Estimates, from a fitted model

ML-estimated linear thermal expansion coefficient [10⁻⁶/K]
Nb₀.₉₁₆B₀.₅Ga₁.₅: 9.5
FeH₄N₂: 20.3
Sr0.95Ca0.05CO3: 23.2
La2Mo4Se15: 13.7
Li₀.₅₃Mg₀.₄₇: 38.6
Li₇Ga₂IN₄: 18.3
ScCrSb₂: 12.9
Mn₂FeSeO₆: 10.6
DyHO₂: 10.9